ML-HSE06 gives Cr16O23 in C2 an electronic permittivity of 5.46.